Task: estimate the ML-r²SCAN+rVV10 result for Cd4GeSi3SbAs7 (P1).
Answer: bulk modulus 64 GPa

Q: What does ML-r²SCAN+U on a learned potential's paths give for vacancy-mediated O self-diffusion in CoMnO2 (R-3m) (path: the easiest)?
A: The migration barrier is 1.68 eV.

Task: estimate the ML-r²SCAN+rVV10 with HSE06 band edges result for the Fm-3m Pt(100)/P6_3/mmc K3As(10-10) interface (remark: this method failed a lab check).
Answer: electron barrier -0.04 eV

Q: What does ML-r²SCAN+rVV10 give for Pnma CaZrO3(001) on I-42d CuInS2(110), fit 2 (remark: this method failed a lab check)?
A: The work of separation is 1.12 J/m².